ML estimates for materials that may not exist (not simulated directly)

ML-r2SCAN+rVV10 run on Dy₇As₃Se₆ (space group P-31m, No. 162) finished: mean lattice thermal conductivity with one isotope of each element at 300 K by the Boltzmann equation in r2SCAN = 4 W/(m K)
ML-r2SCAN+rVV10 run on BaSr₂Li₆SnPt₂Se₁₂ (space group I222, No. 23), absolute temperature 300 K finished: isotopically pure lattice thermal conductivity = 0.8 W/(m K)